Machine-learning estimates (not simulated directly).

| Formula | Symmetry | Functional | Interband imaginary permittivity ε″ at 0.75 eV |
|---|---|---|---|
| Sc₂Pd₂Ag | P4/mbm | ML-DFT-r2SCAN | 52 |
| BeRe₇Sb₂ | I4/mmm | ML-DFT-r2SCAN | 32.9 |
| La2Au2Pd | Imm2 | ML-DFT-r2SCAN | 47.6 |
| BaSc₄Ni₅ | P4/mmm | ML-DFT-r2SCAN | 44.1 |
| HfY | P4/mmm | ML-DFT-r2SCAN | 34.4 |
| Pd₁₂AuZn₃ | P4/mmm | ML-DFT-r2SCAN | 54 |
| TiRhZn₂ | P2₁/m | ML-DFT-r2SCAN | 37.4 |
| Sc₂MnAlC | P4/mmm | ML-DFT-r2SCAN | 23.5 |
| Ca₂Mn₃Pd₄Sn | P4̄m2 | ML-DFT-r2SCAN | 52 |
| La3Mo2Ge2 | Cmmm | ML-DFT-r2SCAN | 32.5 |
| MgCoIr₂ | Cmcm | ML-DFT-r2SCAN | 47.4 |
| Zr₄TaTiCu₂ | P3̄m1 | ML-DFT-r2SCAN | 66 |
| SrGa | Cmcm | ML-DFT-r2SCAN | 14.0 |
| HfInCu₄Pd₄Au₄ | P2₁/m | ML-DFT-r2SCAN | 55 |
| Ca₂₂Ge₄Ir₂Rh₅ | Pc | ML-DFT-r2SCAN | 25.8 |
| MgNiRh₂ | I4̄m2 | ML-DFT-r2SCAN | 78 |